# Predictions of a model fitted to DFT (not calculations)

Within ML-DFT (r2SCAN), Hf5NbC5 (C2/m) is found to have a longitudinal speed of sound of 6.08 km s⁻¹.

Within ML-DFT (r2SCAN), monoclinic barium magnesium oxide (Ba2MgO3) (C2/c) is found to have a vibrational free energy F_vib at T = 600 K of -109 meV/atom.

orthorhombic sodium niobium oxide (NaNb2O4) (Pmmn) was studied in ML-DFT (r2SCAN), where its magnetic moment equals 0.000 Bohr magnetons per atom.

monoclinic mercury palladium telluride (HgPd3Te4) (C2/m) was studied in ML-DFT (r2SCAN), where its ε_2 at 0.5 eV excluding the intraband (Drude) term equals 76.